## amorphous tantalum sodium titanium oxide (Ta₀.₅₆Na₀.₃₄Ti₀.₁O₁.₇₇)
ML-r2SCAN with HSE06's shift results
remark: a learned potential made the glass; this method failed a lab check
predicted optical band gap (Tauc): 4.54 eV

## amorphous silicon lanthanum aluminum oxide (Si₀.₅₅La₀.₃₁Al₀.₁₄O₁.₇₇₅)
ML-r2SCAN with HSE06's shift results
remark: a learned potential made the glass; this method failed a lab check
predicted optical band gap (Tauc): 6.51 eV